Approximate values from a learned model (not calculations).

NiSbO₅P (Cmce, No. 64), carriers: electrons; ML-HSE06 with spin-orbit coupling where it matters, over all directions; average electron effective mass 2.1 m₀
interface of β-(AlₓGa₁₋ₓ)₂O₃ (x = 0.375) with β-Al₁.₅In₀.₂₅Ga₀.₂₅O₃, (−201) orientation, at the in-plane lattice constant of β-AlIn₀.₅Ga₀.₅O₃; an ML model of a dielectric-dependent hybrid + SOC (remark: this method failed a lab check); hole barrier from β-Al₀.₇₅Ga₁.₂₅O₃ into β-Al₁.₅In₀.₂₅Ga₀.₂₅O₃ 0.1 eV
barite-type RaSO₄; ML-r2SCANh; ε∞ 2.6
glassy Ge₀.₄₄Te₀.₁₅S₀.₄₁; ML-r2SCAN with HSE06's shift (remark: a learned potential made the glass; this method failed a lab check); estimated Tauc optical gap 0.9 eV
Eu/β-Ga₂O₃(001) Schottky contact; ML-r2SCAN meta-GGA; interfacial energy -4.9 J m⁻²
Tl4SnSiS6 (C2/c); ML-HSE06 hybrid DFT; estimated VBM–CBM gap 2.2 eV
HfTiO₅H₂ (P2₁, No. 4); ML-r2SCAN meta-GGA; formation energy from the elements -2.7 eV atom⁻¹
FeSc₂(112) surface (Pnma, No. 62); ML-r2SCAN meta-GGA; surface energy 1.4 J m⁻²
Th₂La₂Ge₃ (I2₁3, No. 199); ML-r2SCAN meta-GGA; plasma energy ħω_p 1.7 eV
Au₁₀Ag₅Yb₃ (Imma, No. 74); ML-r2SCAN meta-GGA; plasma energy ħω_p 3.6 eV
Au₃Ga₃Zr (I4/mmm, No. 139), interstitial Zr diffusion, path: the easiest; ML-r2SCAN on a learned potential's paths; migration barrier Em 1.1 eV
SiO₂/HfO₂ (amorphous, oxide dipole layer with Li/Mo = 75/25); ML-r2SCAN meta-GGA (remark: a learned potential made the glass; this method failed a lab check; the HfO2 is largely crystalline); threshold voltage shift -0.87 V
cubic TiRu(110) grown on tetragonal AgLaOS(001); ML-r2SCAN+rVV10 (remark: this method failed a lab check); interfacial work of separation 2.3 J m⁻²
Ta₂Hf₂Y₃AcN₁₀(001) surface (Pm, No. 6); ML-DFT (PBEsol); surface energy 1.3 J m⁻²
glassy Si₀.₇₃Li₀.₁₅B₀.₁₂O₁.₇₁; ML-r2SCAN+rVV10 (remark: a learned potential made the glass); density ρ 2.2 g/cm3
ZnRhNi₆(10-10) surface (P-6m2, No. 187); ML-r2SCAN meta-GGA; surface energy 2.0 J m⁻²
Rh2Pt6P3 (I41md); ML-r2SCAN meta-GGA; formation energy from the elements -0.5 eV atom⁻¹
V₂AlC/InAlAs₂(001) Schottky contact; ML-r2SCAN meta-GGA; interfacial energy 0.9 J m⁻²
MoCuPb₂O₆ (P2₁/c, No. 14); ML-HSE06 hybrid DFT; ε∞ 6.3
interface of ZnₓCd₁₋ₓSe (x = 0.5625) with InₓGa₁₋ₓP (x = 0.9375), (001) orientation, at the in-plane lattice constant of InP; ML-HSE06 + SOC (remark: this method failed a lab check); electron barrier from Zn₀.₅₆₂₅Cd₀.₄₃₇₅Se into In₀.₉₃₇₅Ga₀.₀₆₂₅P 0.0 eV
ScBaGe (P4/nmm, No. 129); ML-r2SCAN meta-GGA; orientation-averaged linear expansion coefficient α(300 K) 14 ×10⁻⁶ K⁻¹
Al0.8125Ga0.1875P/HgTe on GaAs(110); ML-HSE06 + SOC (remark: this method failed a lab check); electron barrier from Al₀.₈₁₂₅Ga₀.₁₈₇₅P into HgTe -0.7 eV
Ni (I-43m, No. 217), isolated V impurity; ML-r2SCAN meta-GGA; enthalpy of solution from the pure element -0.9 eV
interface of Ca₀.₅Pb₀.₅Zr₀.₅Ge₀.₅O₃ with BaHfₓGe₁₋ₓO₃ (x = 0.25), (001) orientation, at the in-plane lattice constant of NaNbO₃; an ML model of a dielectric-dependent hybrid + SOC (remark: this method failed a lab check); electron barrier from Ca₀.₅Pb₀.₅Zr₀.₅Ge₀.₅O₃ into BaHf₀.₂₅Ge₀.₇₅O₃ -1.8 eV
amorphous Sn78In14Co8 oxide; ML-r2SCAN with HSE06's shift (remark: a learned potential made the glass; this method failed a lab check); estimated Tauc optical gap 2.2 eV
Sr3Hf2Sc2MnO6 (P4/nmm), (001) surface; ML-r2SCAN meta-GGA; work function φ 2.2 eV
Al₃Pd₂Zn (P6/mmm, No. 191); ML-r2SCAN meta-GGA (remark: without LO-TO splitting); highest Γ-point phonon frequency 388 cm-1
glassy Zn₀.₅₈Si₀.₃₁Hf₀.₁₁O₁.₄₂; ML-r2SCAN+rVV10 (remark: a learned potential made the glass); energy of formation -2.4 eV atom⁻¹
AgOF(010) surface (P2₁/c, No. 14); ML-r2SCAN meta-GGA; valence band maximum below the vacuum level 6.3 eV
ZrMgYCa (R-3m, No. 166); ML-r2SCAN meta-GGA; formation energy from the elements 0.1 eV atom⁻¹
Ir₇Ni (Fm-3m, No. 225); ML-r2SCAN meta-GGA; formation energy from the elements 0.0 eV atom⁻¹
glassy silicon boron zirconium oxynitride (B/(Si+B+Zr) = 0.24, Zr/(Si+B+Zr) = 0.06, N/(N+O) = 0.11); ML-r2SCAN+rVV10 (remark: a learned potential made the glass); density ρ 2.4 g/cm3